Approximate values from a learned model for materials that may not exist.

| compound | symmetry | system | theory | formation energy [eV] |
|---|---|---|---|---|
| TaCrMn4 | P-3m1 | neutral manganese vacancy defect (Vac(Mn)), manganese-rich environment | ML-r2SCAN meta-GGA | 2.06 |
| Ba2HgTe2 | P4/nmm | neutral tellurium vacancy defect (Vac(Te)), tellurium-rich environment | ML-r2SCAN+rVV10 | 3.25 |
| CaTi3Ni6As6 | P4_2/mmc | neutral arsenic vacancy defect (Vac(As)), arsenic-rich environment | ML-r2SCAN meta-GGA | 2.88 |
| ZnPd5As | P4/mmm | neutral arsenic vacancy defect (Vac(As)), arsenic-rich environment | ML-r2SCAN meta-GGA | 3.45 |
| Mn2IrPt | F-43m | neutral platinum vacancy defect (Vac(Pt)), platinum-rich environment | ML-r2SCAN meta-GGA | 2.15 |
| Cu2CdGe5S12 | I-4 | neutral copper vacancy defect (Vac(Cu)), copper-rich environment | ML-r2SCAN meta-GGA | 1.30 |
| Mn2ZnGa | P4/mmm | neutral Zn vacancy, Zn-rich | ML-r2SCAN meta-GGA | 1.46 |
| LaY2Si4 | Immm | neutral yttrium vacancy defect (Vac(Y)), yttrium-rich environment | ML-r2SCAN meta-GGA | 3.25 |
| LaAgSe2 | P21/c | neutral Ag vacancy, Ag-rich | ML-r2SCAN meta-GGA | 0.74 |
| Sr3ZrO5 | I4/mcm | neutral oxygen vacancy defect (Vac(O)), oxygen-rich environment | ML-r2SCAN meta-GGA | 6.21 |
| tungsten sulfoselenide | P-3m1 | neutral selenium vacancy defect (Vac(Se)), selenium-rich environment | ML-r2SCAN+rVV10 | 2.97 |
| RbPbPSe4 | P2_1/m | neutral phosphorus vacancy defect (Vac(P)), phosphorus-rich environment | ML-r2SCAN+rVV10 | 2.29 |